## TiPd3Au2 (Cmmm)
ML-r²SCAN results
B/G: 2.82

## Ag6Zn2Al3 (R-3m)
ML-r²SCAN results
imaginary part of the dielectric constant due to interband transitions at 0.75 eV: 69

## Sr2Ge6CuSi (C2/m)
ML-r²SCAN results
resistivity–mean free path product along the best axis: 17.0 ×10⁻¹⁶ Ω m²

## La6Zr3Cu24Ni2 (P-4m2)
ML-r²SCAN results
remark: probably metallic, and in good metals electrons carry most of the heat
glass limit of κ_lat: 0.682 W m-1 K-1

## Ca2MnCr2VO8 (Pc)
ML-HSE results
birefringence Δn: 0.106

## Ba3Al2HfO8 (P-3m1)
ML-r2SCAN shifted to the HSE06 gap results
ideal solar cell efficiency η (thickness L = 0.5 μm, direct absorption): 0.1 %

## Sr2MgY4In3 (P-4m2)
ML-r²SCAN results
smallest eigenvalue of the unscreened plasma frequency tensor: 1.23 eV

## amorphous Ti52Si41La7 oxide
ML-r2SCAN+rVV10 results
remark: a learned potential made the glass
mean number of nearest neighbours around a cation: 4.87